Approximate values: calculated results with some random noise added.

Note that the approximate r2SCAN+rVV10 with HSE06 band edges φ$_{Bn}$ for Ag$_2$ZnSnS$_4$(110) contacted by AlB2-type YSi$_2$(10-10) (remark: this method failed a lab check: a barrier's change between two metals on one substrate) is 0.12 eV.
For the φ$_{Bn}$ for GeSe(001) contacted by NdS(100) (remark: this method failed a lab check: a barrier's change between two metals on one substrate; 4f levels left out), the approximate r2SCAN+rVV10 with HSE06 band edges value is 0.69 eV.
When HgI$_2$(001) contacted by WC(10-10) (remark: this method failed a lab check: a barrier's change between two metals on one substrate) is treated with approximate r2SCAN+rVV10 with HSE06 band edges, the φ$_{Bn}$ is 1.17 eV.
Question: For a ScGe/AlGaN$_2$(0001) Schottky junction (remark: this method failed its lab check), what is the φ$_{Bn}$ in approximate r2SCAN with HSE06 band edges? Answer: 1.2 eV.
We report the approximate r2SCAN with HSE06 band edges φ$_{Bn}$ for a RhSi/Si(001) Schottky junction (remark: this method failed its lab check) as 0.63 eV.
Within the approximate r2SCAN with HSE06 band edges approximation, the φ$_{Bn}$ for a ScIr$_2$/6H-SiC(000-1) Schottky junction (remark: this method failed its lab check) takes the value 1.3 eV.
Approximate r2SCAN+rVV10 with HSE06 band edges puts the φ$_{Bn}$ for orthorhombic perovskite-structured SrSnO$_3$(001) covered by Pd(001) at about 0.80 eV.
Approximate r2SCAN with HSE06 band edges predicts the φ$_{Bn}$ for a Cd/4H-SiC(000-1) Schottky junction (remark: this method failed its lab check) to be 3.1 eV.
We report the approximate r2SCAN+rVV10 with HSE06 band edges φ$_{Bn}$ for hexagonal BN(0001) contacted by TbAs(100) (remark: this method failed a lab check: a barrier's change between two metals on one substrate; 4f levels left out) as about 2.64 eV.
